Source of all values: a machine-learned model estimating the named method's output, not calculations or measurements. Some random noise has been added.

[ML-HSE06] The binding energy (neutral pair relative to its separate neutral parts, positive if bound) for fluorite CaF2 containing a single N atom replacing F and the Nb_i defect as nearest neighbours is 7.9 eV.
What does ML-HSE06 give for the association energy (energy released on pairing, with all species neutral) of the first-neighbour pair formed by substitutional Ge on the Ca site and a single Pt atom replacing Ca in CaF2? 1.1 eV.
Modelling a single P atom replacing O and Cu on the Ti sublattice side by side in anatase TiO2 (remark: all defects neutral) with ML-HSE06, one finds that the pairwise binding energy is 3.8 eV.
In the ML-HSE06 description of the nearest-neighbour configuration of P at a site normally held by O and the S interstitial in hexagonal La2O3, the neutral-pair binding energy (positive when the pair is more stable than its separate neutral parts) is 0.6 eV.
ML-HSE06 pair binding energy for La at a site normally held by Sn as a nearest neighbour of the Bi-on-O substitution in SnO2 (P42/mnm) (remark: all defects neutral): 1.8 eV.
Going by ML-HSE06, the defect-defect binding energy for Zr at a site normally held by Cu adjacent to an empty Cu lattice site in cuprite Cu2O (remark: all defects neutral) should be 3.9 eV.
With exchange and correlation described by ML-HSE06, the defect binding energy (pair and separate parts all uncharged, positive means bound) for the nearest-neighbour configuration of an empty P lattice site and the B_Ga substitutional defect in GaP is 1.0 eV.
For a system consisting of a complex of the Br_S substitutional defect and an extra Pd atom on the monolayer at nearest-neighbour separation in monolayer MoS2, the ML-HSE06 neutral complex binding energy is 0.55 eV.
The ML-HSE06 data give the binding energy for one Hf atom in place of a host Sc atom and the Sc monovacancy side by side in Sc2O3 (Ia-3) (remark: all defects neutral) as 3.6 eV.
If you need the binding energy (separated minus paired, all defects neutral) for one Sb atom in place of a host N atom and Co at a site normally held by B side by side in BN (F-43m), ML-HSE06 gives about 3.4 eV.
[ML-HSE06] The binding energy for Sr on the B sublattice paired with interstitial Zr at nearest-neighbour distance in cubic BN (remark: all defects neutral) is about 4.95 eV.
For S at an interstitial site and an extra O atom between lattice sites on neighbouring sites in 3C-SiC, the ML-HSE06 pair binding energy (neutral charge states, negative if unbound) is 1.71 eV.
Note that the ML-HSE06 defect binding energy (pair and separate parts all uncharged, positive means bound) for In0.5Ga0.5As, with In and Ga in alternate (001) planes (the real alloy is mostly random) containing the Cu interstitial and substitutional Al on the Ga site as nearest neighbours is about 0.80 eV.
Method: ML-HSE06; property: defect binding energy (pair and separate parts all uncharged, positive means bound); structure: a single Hf atom replacing Zn and Co substituting for Zn side by side in ZnSe (F-43m); value: 1.45 eV.
Checked the ML-HSE06 binding energy (neutral pair relative to its separate neutral parts, positive if bound) for a single O atom replacing Se in the first coordination shell of interstitial Cl in zinc-blende ZnSe and got about 1.8 eV.
For the 1NN complex of an extra Ru atom between lattice sites with Ga occupying one Ge site in GeO2 (P42/mnm) (remark: all defects neutral), we find the ML-HSE06 pairwise binding energy to be 3.72 eV.
The ML-HSE06 data give the neutral binding energy (referenced to the two isolated neutral defects, positive if pairing is favoured) for Ge occupying one Sr site adjacent to a single Mo interstitial in tetragonal SrTiO3 as about 3.5 eV.
